According to ML-r2SCAN, TiCu₂Al in contact with Si(001), with B segregation has an interface energy E_int of 1.0 J/m².
At the ML-r2SCAN level, Ni₃Si in contact with AlSb(110) shows an interface energy E_int of 1.0 J/m².
At the ML-r2SCAN level, RhSi in contact with AlGaSb₂(110) shows an interface energy E_int of 0.8 J/m².
At the ML-r2SCAN level, LaCu₂ in contact with ZnS(110) shows an interface energy E_int of -1.7 J/m².
According to ML-r2SCAN, Yb₃Si₅ in contact with c-BN(110) has an interface energy E_int of 3.4 J/m².
According to ML-r2SCAN, Ti5Ge3 on diamond(111) has an interface energy E_int of 3.0 J/m².
At the ML-r2SCAN level, Ta₃B₄ in contact with Cd₂SeTe(110) shows an interface energy E_int of 1.7 J/m².
According to ML-r2SCAN, TaRu in contact with GaN(0001) has an interface energy E_int of 1.0 J/m².
According to ML-r2SCAN, Zr₅Si₃ in contact with AlSb(001) has an interface energy E_int of 0.7 J/m².
At the ML-r2SCAN level, TaC in contact with InAs(110) shows an interface energy E_int of 1.3 J/m².
According to ML-r2SCAN, Co₂Si in contact with SiGe(001) has an interface energy E_int of 1.1 J/m².
According to ML-r2SCAN, ErBi in contact with SiGe(110) has an interface energy E_int of 0.7 J/m².
At the ML-r2SCAN level, Nb₃Sn in contact with CdSe(101̄0) shows an interface energy E_int of 0.5 J/m².
According to ML-r2SCAN, Nb₃Pt in contact with InAs(001) has an interface energy E_int of 0.6 J/m².
According to ML-r2SCAN, TaPt₂ in contact with GaN(101̄0) has an interface energy E_int of 1.7 J/m².
At the ML-r2SCAN level, TaGe₂ in contact with 4H-SiC(0001) shows an interface energy E_int of 2.2 J/m².
At the ML-r2SCAN level, FeGe in contact with O-terminated diamond(001) shows an interface energy E_int of -1.2 J/m².
According to ML-r2SCAN, SrSi in contact with ZnS(001) has an interface energy E_int of -1.5 J/m².
At the ML-r2SCAN level, LaSi2 on GaN(10-10) shows an interface energy E_int of 0.5 J/m².
According to ML-r2SCAN, NbZn₃ in contact with GaSb(110) has an interface energy E_int of 1.0 J/m².
According to ML-r2SCAN, VNi2Ga on 4H-SiC(0001) has an interface energy E_int of 1.6 J/m².
According to ML-r2SCAN, CaAu₅ in contact with Si(110), with Sn segregation has an interface energy E_int of 0.4 J/m².
According to ML-r2SCAN, Nb₃Pt in contact with 4H-SiC(0001̄) has an interface energy E_int of 1.6 J/m².
At the ML-r2SCAN level, Ti₃Ir in contact with InAs(110) shows an interface energy E_int of 0.0 J/m².